Estimates for ideal, clean interfaces

Compound; Method; Remark; Work of separation [J/m^2]
orthorhombic Na₂PtO₂(011) grown on rhombohedral B(011̄2); estimated r²SCAN+rVV10; -; 2.66
Fd-3m YNi2(110) on P-3m1 Ba5Nb4O15(0001); estimated r²SCAN+rVV10; this method failed a lab check: work of separation; 1.46
hexagonal Tc(0001) grown on tetragonal MoSi₂(001); estimated r²SCAN+rVV10; -; 4.4
cubic YN(100) grown on chalcopyrite AgGaTe₂(110); estimated r²SCAN+rVV10; -; 0.63
orthorhombic Ru₄Si₃(001) grown on trigonal SrZn₂P₂(0001); estimated r²SCAN+rVV10; this method failed a lab check: work of separation; 1.92
B2 LiTl(100) grown on CsCl-type HoRh(111); estimated r²SCAN+rVV10; -; 2.22
cubic TaIr₃(111) grown on B2 YbIn(111); estimated r²SCAN+rVV10; -; 3.46
P4/nmm AcOCl(001) on P42/mnm MgF2(100); estimated r²SCAN+rVV10; -; 0.46